1. RbNa2BO3 in Pmmn, Cl on O's site, in the growth that favours it most: ML-r2SCAN with HSE06 band edges (remark: further charges may be stable) defect formation energy at mid-gap 2.36 eV
2. NdAgBiSb3O11 in P21/c: ML-HSE (remark: 4f levels left out) predicted VBM–CBM gap 2.87 eV
3. AgSrP in P6$_{3}$/mmc, hexagonal, terbium-on-silver substitution, at the defect's most favorable μ limit: ML-r2SCAN with HSE06 band edges (remark: further charges may be stable) defect formation energy at mid-gap 2.76 eV
4. HfSe in Pnma: ML-HSE predicted VBM–CBM gap 0.00 eV
5. NiSnTeO6 in P1: ML-r2SCAN+U+rVV10 E_form -1.46 eV atom⁻¹
6. ZrNi–GaP(001) interface: ML-r²SCAN γ_int -0.49 J m⁻²
7. Fm-3m MgSe(100) on R-3m Bi2Te2S(0001): ML-r2SCAN+rVV10 (remark: this method failed a lab check) work per unit area to separate the interface into two free surfaces 0.30 J m⁻²
8. LiNaCeBr6 in P-31c: ML-r2SCAN+rVV10 E_form -1.76 eV atom⁻¹
9. AgDyO2 in R-3m, (01-12) slab: ML-r²SCAN (remark: 4f levels left out) valence band maximum below the vacuum level 5.26 eV
10. Ti–B glass (41 at.% Ti and 59 at.% B): ML-r²SCAN (remark: a learned potential made the glass; the modulus is about 15% above a fully relaxed glass's) Young modulus 256 GPa
11. Al0.375Ga0.625Sb/In0.1875Al0.8125Sb on CdTe(110): ML-HSE06 with spin–orbit coupling (remark: this method failed a lab check) barrier height for holes going from the first layer to the second layer 0.23 eV
12. Cu5O2(PO4)2 in P-1: ML-r²SCAN predicted VBM–CBM gap 1.11 eV
13. AlCoMo4Ti2 in R-3m, (0001) slab: ML-r²SCAN surface energy γ 2.59 J m⁻²
14. AuAl2–Si(001) interface, with interfacial Sb: ML-r2SCAN with HSE06 band edges (remark: this method failed a lab check) Schottky barrier height for electrons 0.48 eV
15. ordered Ga0.25Al0.75N in Pmn21, point defect Si_Ga, at the chemical potential limit most favorable to the defect: ML-r2SCAN with HSE06 band edges (remark: further charges may be stable) defect formation energy at mid-gap -0.20 eV
16. Sc4NiIr2 in R-3m: ML-GGA-PBEsol bulk resistivity at room temperature 15.8 μΩ-cm
17. TaLi4N3 in Ibca: ML-r2SCAN and r2SCAN+rVV10 ion-clamped dielectric constant 4.78
18. In5ZnTlAs4S3 in R3m: ML-r²SCAN ε_elec from r2SCAN 9.7
19. amorphous Hf47Ta25Nb17Sr11 oxide: ML-r2SCAN+rVV10 (remark: a learned potential made the glass) volumetric mass density 7.55 g/cm^3
20. Cu3NiSr2As4 in P-4m2: ML-r²SCAN plasma frequency ω_p 4.09 eV
21. Lu2CaO4 in Pnma: ML-r2SCAN+rVV10 modulus of rigidity (G) 75 GPa
22. Ta3B4–GaAs(001) interface: ML-r2SCAN with HSE06 band edges (remark: this method failed a lab check) Schottky barrier height for electrons 0.64 eV
23. cubic CdSe(110) on a tetragonal AlGaAs2(001) [zincblende (100)] substrate: ML-r2SCAN+rVV10 with HSE06 band edges barrier height for holes going from the film to the substrate -0.79 eV
24. Am7CuCl12 in R-3: ML-r2SCAN+rVV10 E_form -2.20 eV atom⁻¹